# Learned estimates of DFT results (not calculations)

compound; functional; d_min (film–substrate) [Å]
film of HfGe₂(010) on V(110); ML-r²SCAN+rVV10; 2.51
film of Sr₂TiO₄(110) on Si(110), coincidence cell 2; ML-r²SCAN+rVV10; 1.70
film of B₁₃C₂(01-12) on Si(111); ML-r²SCAN+rVV10; 1.91
Fm-3m GdSb(100) on I-42m Cu2CdGeTe4(001); ML-r²SCAN+rVV10; 2.63